Machine-learning estimates, not calculations

## polar orthorhombic HfO2, 1NN complex of substitutional P on the Hf site with an interstitial Fe atom
ML-estimated HSE06 results
binding energy with the Fermi level at mid-gap: 0.73 eV